Surrogate-model predictions

Within estimated HSE06, the Fe_Zn-V_Zn pair in charge state -3 in zinc-blende ZnTe is found to have a rate-limiting migration barrier of 1.24 eV.
Interstitial Si atoms in charge state 0 in GaP (F-43m) (zinc-blende) was studied in ML-r2SCAN, where its migration energy equals 0.77 eV.